Rough figures, taken from calculations and perturbed at random

formula	space group	case	theory	remark	result
4H-SiC	-	substitutional Be on the Si site paired with an interstitial O atom at nearest-neighbour distance	approximate HSE06	Be_Si–O_i can rearrange into a lower defect	binding energy for Be_Si(-2) + O_i(0) → Be_Si–O_i(-2) 0.94 eV
wurtzite GaN	-	nearest-neighbor pair of substitutional P on the N sublattice and a Li atom occupying a Ga site	approximate HSE06	Li_Ga–P_N(+4) can rearrange into a lower defect; Li_Ga–P_N(+4) has rearranged away from the named sites; Li_Ga–P_N can rearrange into a lower defect	complex binding energy, Li_Ga(+1) + P_N(+1) + 2 h⁺ → Li_Ga–P_N(+4) 4.59 eV
β-Ga2O3	C2/m	Be on Ga's site next to a vacancy of O	approximate HSE06	-	binding energy (positive if they attract) (Be_Ga(-1) + v_O(+2) → Be_Ga–v_O(+1)) 2.24 eV
bixbyite In2O3	-	one O atom in an interstitial position and one O atom in an interstitial position side by side	approximate HSE06	-	binding energy for O_i(0) + O_i(+1) → O_i–O_i(+1) 0.58 eV
Hf0.5Zr0.5O2 in hafnia's polar orthorhombic form, with Hf and Zr in alternate (001) planes	-	single Sc atom replacing Hf and the F_O substitutional defect on neighbouring sites	approximate HSE06	-	binding energy (positive if they attract) (Fermi level at mid-gap) 0.67 eV
wurtzite AlN	-	single Sc atom replacing Al adjacent to interstitial N	approximate HSE06	-	binding energy (Fermi level at the valence band's top) 0.55 eV
silicon	-	B on Si's site next to interstitial Cu	approximate HSE06	-	binding energy (positive if they attract) (B_Si(-1) + Cu_i(+1) → B_Si–Cu_i(0)) 0.53 eV
2H-MoS2	P63/mmc	P on S's site next to a vacancy of Mo	approximate HSE06	P_S–v_Mo(-1) can rearrange into a lower defect; P_S–v_Mo can rearrange into a lower defect	equilibrium binding energy at mid-gap 0.42 eV